Q: What does ML-r2SCAN with HSE06 band edges give for the VNi2Ga/Si (001) interface, with segregated O (remark: this method failed a lab check)?
A: The barrier height ΦBn is 0.48 eV.

Task: estimate the ML-r2SCAN with HSE06 band edges result for NbRh on ZnO(10-10) (remark: this method failed a lab check).
Answer: barrier height ΦBn -0.15 eV